{"formula": "SrSc2In2Bi6S16", "sg": "C2/c", "case": "neutral S vacancy defect (VS), in the sulfur-rich limit", "xc": "ML-r2SCAN+rVV10", "defect formation energy [eV]": 1.93}
{"formula": "BaTe6", "sg": "Pbca", "case": "neutral Ba vacancy, Ba-rich", "xc": "ML-r2SCAN+rVV10", "defect formation energy [eV]": 5.49}
{"formula": "Ir3N", "sg": "Pnma", "case": "neutral Ir vacancy defect (VIr), in the iridium-rich limit", "xc": "ML-r2SCAN meta-GGA", "defect formation energy [eV]": 0.39}
{"formula": "ScZrPd6", "sg": "I4/mcm", "case": "neutral Pd vacancy defect (VPd), in the palladium-rich limit", "xc": "ML-r2SCAN meta-GGA", "defect formation energy [eV]": 1.93}
{"formula": "Hf4GeP7", "sg": "Pm", "case": "neutral Ge vacancy, Ge-rich", "xc": "ML-r2SCAN meta-GGA", "defect formation energy [eV]": 1.06}
{"formula": "Ga2ZrN3", "sg": "P-3m1", "case": "neutral Ga vacancy, Ga-rich", "xc": "ML-r2SCAN meta-GGA", "defect formation energy [eV]": -0.47}
{"formula": "TaNbCrFe", "sg": "P4mm", "case": "neutral Ta vacancy defect (VTa), in the tantalum-rich limit", "xc": "ML-r2SCAN meta-GGA", "defect formation energy [eV]": 3.22}
{"formula": "MgV2O6", "sg": "Cmce", "case": "neutral V vacancy, V-rich", "xc": "ML-r2SCAN meta-GGA", "defect formation energy [eV]": 11.85}
{"formula": "LaMgAl", "sg": "P-62m", "case": "neutral La vacancy defect (VLa), in the lanthanum-rich limit", "xc": "ML-r2SCAN meta-GGA", "defect formation energy [eV]": 3.08}
{"formula": "OsAsSe", "sg": "P21/c", "case": "neutral Se vacancy defect (VSe), in the selenium-rich limit", "xc": "ML-r2SCAN+rVV10", "defect formation energy [eV]": 4.64}
{"formula": "Cd5PoAuS5", "sg": "Pmn21", "case": "neutral Cd vacancy defect (VCd), in the cadmium-rich limit", "xc": "ML-r2SCAN+rVV10", "defect formation energy [eV]": 1.94}
{"formula": "ZrMn6Mg6", "sg": "P6/mmm", "case": "neutral Mn vacancy defect (VMn), in the manganese-rich limit", "xc": "ML-r2SCAN meta-GGA", "defect formation energy [eV]": 1.05}